Estimated by a model fitted to DFT

[ML-predicted r²SCAN+rVV10] hexagonal TaB2(10-12)/cubic Ca(100) interface: ideal work of separation (W_sep) = 2.44 J/m2